Machine-learning estimates, not calculations

Fm$\bar{3}$m Cu (111) grown on Fm$\bar{3}$m HgPo (110) by ML-r²SCAN+rVV10 -> W$_{sep}$ 1.85 J m⁻²
I4/mcm Ta$_2$Si (101) grown on P6$_3$/mmc MgMoN$_2$ (0001) by ML-r²SCAN+rVV10 (remark: this method failed a lab check: work of separation) -> W$_{sep}$ 1.87 J m⁻²
I$\bar{4}$2m Zr$_3$GeO$_8$ (001) grown on P4/mmm TlAlF$_4$ (001) by ML-r²SCAN+rVV10 -> W$_{sep}$ 0.38 J m⁻²
K (110) on a B-terminated AlB$_2$ (0001) (aluminium diboride structure) substrate by ML-r²SCAN+rVV10 (remark: this method has passed no lab check, and failed one on pairs that react) -> W$_{sep}$ 1.51 J m⁻²
Pnnm OsP$_2$ (010) grown on P$\bar{3}$m1 La$_2$O$_3$ (0001) by ML-r²SCAN+rVV10 -> W$_{sep}$ 1.11 J m⁻²
Pm$\bar{3}$m YbHg (100) grown on P$\bar{6}$m2 WN (10$\bar{1}$0) by ML-r²SCAN+rVV10 -> W$_{sep}$ 2.54 J m⁻²
P21/m TaSe3(001) on R-3c GaF3(01-12) by ML-r²SCAN+rVV10 (remark: this method failed a lab check: work of separation) -> W$_{sep}$ 0.22 J m⁻²
Pm$\bar{3}$m TbHg (100) grown on Pmc2$_1$ AlGaN$_2$ (100) [wurtzite (11-20)] by ML-r²SCAN+rVV10 (remark: this method failed a lab check: work of separation) -> W$_{sep}$ 3.24 J m⁻²
P6$_3$/mmc BN (0001) grown on Fm$\bar{3}$m PbSe (110) by ML-r²SCAN+rVV10 -> W$_{sep}$ 0.33 J m⁻²
CuAu (101) on a Ta$_2$O$_5$ (110) (B-type pentoxide structure) substrate by ML-r²SCAN+rVV10 (remark: this method failed a lab check: a work of adhesion's change between two substrates) -> W$_{sep}$ 0.85 J m⁻²
Pm$\bar{3}$n Nb$_3$Sn (111) grown on I4/mcm RbN$_3$ (100) by ML-r²SCAN+rVV10 (remark: this method failed a lab check: work of separation) -> W$_{sep}$ 1.07 J m⁻²
In (101) on a Mo-terminated Mo$_3$Si (001) (A15 structure) substrate by ML-r²SCAN+rVV10 (remark: this method has passed no lab check, and failed one on pairs that react) -> W$_{sep}$ 2.47 J m⁻²
Ir (001) on a K-terminated KMgF$_3$ (001) (cubic perovskite structure) substrate by ML-r²SCAN+rVV10 (remark: this method failed a lab check: a work of adhesion's change between two substrates) -> W$_{sep}$ 0.42 J m⁻²
P6/mmm TiB$_2$ (10$\bar{1}$1) grown on P6/mmm HfB$_2$ (0001) by ML-r²SCAN+rVV10 -> W$_{sep}$ 4.9 J m⁻²
R3m MoS$_2$ (0001) grown on P4/nmm LaOF (101) by ML-r²SCAN+rVV10 -> W$_{sep}$ 0.34 J m⁻²
P4/mbm Hf$_3$Si$_2$ (110) grown on Fddd RuGa$_2$ (111) by ML-r²SCAN+rVV10 (remark: this method failed a lab check: work of separation) -> W$_{sep}$ 3.57 J m⁻²
Fm-3m Ag(110) on Cmce CoGe2(110) by ML-r²SCAN+rVV10 -> W$_{sep}$ 2.12 J m⁻²
P4/mmm SrNb$_4$O$_6$ (001) grown on Pm$\bar{3}$m ScPd$_3$ (110) by ML-r²SCAN+rVV10 -> W$_{sep}$ 1.66 J m⁻²
P$\bar{3}$m1 Sm$_2$O$_2$Se (01$\bar{1}$1) grown on R$\bar{3}$m NaTmS$_2$ (10$\bar{1}$4) by ML-r²SCAN+rVV10 -> W$_{sep}$ 1.01 J m⁻²
P6$_3$mc GaN (0001)A grown on Pmn2$_1$ Cu$_3$PSe$_4$ (010) by ML-r²SCAN+rVV10 -> W$_{sep}$ 0.94 J m⁻²
Pnma Co2Si(100) on Pm-3m Ca3BiN(110) by ML-r²SCAN+rVV10 (remark: this method failed a lab check: work of separation) -> W$_{sep}$ 1.77 J m⁻²
Ba(110) on Ti-ended Ti2SnC(0001) (211 MAX structure) by ML-r²SCAN+rVV10 (remark: this method has passed no lab check, and failed one on pairs that react) -> W$_{sep}$ 1.75 J m⁻²
F$\bar{4}$3m LiZnN (110) grown on Pnna GeAsSe (001) by ML-r²SCAN+rVV10 -> W$_{sep}$ 0.48 J m⁻²
P4/mmm CoPt (001) grown on P6/mmm NbB$_2$ (0001) by ML-r²SCAN+rVV10 -> W$_{sep}$ 5.79 J m⁻²